| crystal | space group | theory | resistivity ρ at 300 K [micro-ohm cm] |
|---|---|---|---|
| rhombohedral Lu3Ta4Cr3Co3Si8 | R-3m | ML-DFT (r2SCAN) | 112 |
| cubic Na3RaTa4O12 | Im-3 | ML-DFT (r2SCAN) | 26.9 |
| monoclinic CaBiSi3 | C2/m | ML-DFT (r2SCAN) | 44.6 |
| orthorhombic Sr4Zr3Zn12Ag | Imm2 | ML-PBEsol + SOC | 100 |
| hexagonal La2CoTe9Pt4 | P-6m2 | ML-DFT (r2SCAN) | 91 |
| cubic LaNb | Pm-3m | ML-DFT (r2SCAN) | 64 |
| cubic ScC | Fm-3m | ML-DFT (PBEsol) | 15.7 |
| tetragonal YbHg2P2 | I4/mmm | ML-PBEsol + SOC | 50 |
| Er5As4S | I4/m | ML-DFT (r2SCAN) | 17.8 |
| trigonal Co2Ge | P-3m1 | ML-DFT (PBEsol) | 16.0 |
| cubic SrTi3C2O2 | Pm-3m | ML-PBEsol + SOC | 34.0 |
| Ta3Al2 | P4/mbm | ML-DFT (r2SCAN) | 15.8 |